{"compound": "HfRhSb", "space_group": "P1, #1", "method": "ML-DFT (r2SCAN)", "strongest infrared line wavenumber [cm⁻¹]": 189}
{"compound": "AgTbSe2", "space_group": "R-3m, #166", "method": "ML-DFT (r2SCAN)", "strongest infrared line wavenumber [cm⁻¹]": 122}
{"compound": "YSeS", "space_group": "P-1", "method": "ML-DFT (r2SCAN)", "strongest infrared line wavenumber [cm⁻¹]": 201}
{"compound": "PbAl4O7", "space_group": "Pmn21, #31", "method": "ML-DFT (r2SCAN)", "strongest infrared line wavenumber [cm⁻¹]": 815}
{"compound": "Ga2MnO4", "space_group": "Cmmm, #65", "method": "ML-r2SCAN+U and HSE06", "strongest infrared line wavenumber [cm⁻¹]": 360}
{"compound": "Ag4TiSe4", "space_group": "I-42m, #121", "method": "ML-r2SCAN+rVV10 and r2SCAN", "strongest infrared line wavenumber [cm⁻¹]": 321}
{"compound": "CsSmP2S6", "space_group": "P21, #4", "method": "ML-DFT (r2SCAN)", "strongest infrared line wavenumber [cm⁻¹]": 603}
{"compound": "LuMo2Se4", "space_group": "C2/m, #12", "method": "ML-r2SCAN+U and HSE06", "strongest infrared line wavenumber [cm⁻¹]": 225}
{"compound": "TlVO3", "space_group": "P21/c", "method": "ML-DFT (r2SCAN)", "strongest infrared line wavenumber [cm⁻¹]": 740}
{"compound": "C8H19N2O2PS2", "space_group": "P-1, #2", "method": "ML-DFT (r2SCAN)", "strongest infrared line wavenumber [cm⁻¹]": 2405}
{"compound": "Li5SiHgW3O13", "space_group": "P2/c, #13", "method": "ML-DFT (r2SCAN)", "strongest infrared line wavenumber [cm⁻¹]": 689}
{"compound": "Y(HCO2)3", "space_group": "Fmmm, #69", "method": "ML-r2SCAN+rVV10 and r2SCAN", "strongest infrared line wavenumber [cm⁻¹]": 2030}